Surrogate-model predictions

Crystal, Theory, Remark, Ideal work of separation [J m⁻²]
TaO2(110) [P42/mnm] on a ZnWO4(110) [P2/c] substrate, ML-estimated r2SCAN+rVV10, this method failed a lab check: work of separation, 2.03
SrSn(001) [Cmcm] on a V3Si(110) [Pm-3n] substrate, ML-estimated r2SCAN+rVV10, -, 2.13
Nb3Pt(110) [Pm-3n] on a Sr3BiN(110) [Pm-3m] substrate, ML-estimated r2SCAN+rVV10, this method failed a lab check: work of separation, 2.8
F-43m NbRuSb(110) on P42/mnm GeO2(110), ML-estimated r2SCAN+rVV10, -, 1.88
NbAs2(20-1) [C2/m] on a Sr2ZnN2(110) [I4/mmm] substrate, ML-estimated r2SCAN+rVV10, this method failed a lab check: work of separation, 1.36
IrGe4(10-11) [P3121] on a NbC(100) [Fm-3m] substrate, ML-estimated r2SCAN+rVV10, -, 1.8
Pnma PtSi(101) on Fm-3m PbF2(111), ML-estimated r2SCAN+rVV10, this method failed a lab check: work of separation, 0.7
Ti8Se3(001) [C2/m] on an Ir3Si4(100) [Pnma] substrate, ML-estimated r2SCAN+rVV10, -, 3.33
ZrPtGe(001) [Pnma] on a Ti5Si4(001) [P41212] substrate, ML-estimated r2SCAN+rVV10, -, 3.83
NiMnSb(110) [F-43m] on an YGe(111) [Cmcm] substrate, ML-estimated r2SCAN+rVV10, -, 1.9
ScAl3(110) [Pm-3m] on a NdScO3(100) [Pnma] substrate, ML-estimated r2SCAN+rVV10, this method failed a lab check: work of separation, 2.04
CaAg(001) [Cmcm] on a Bi2Al4O9(010) [Pbam] substrate, ML-estimated r2SCAN+rVV10, this method failed a lab check: work of separation, 0.98
HoRh(110) [Pm-3m] on a Si(111) [Fd-3m] substrate, ML-estimated r2SCAN+rVV10, this method failed a lab check: work of separation, 3.1
orthorhombic perovskite-type SrSnO3(001)/Na(110) interface, ML-estimated r2SCAN+rVV10, this method failed a lab check: a work of adhesion's change between two substrates, 1.7
R-3m KHoS2(0001) on F-43m BAs(111)A, ML-estimated r2SCAN+rVV10, -, 0.3
Zr(0001) [P63/mmc] on a CaBr2(100) [Pnnm] substrate, ML-estimated r2SCAN+rVV10, this method failed a lab check: work of separation, 0.97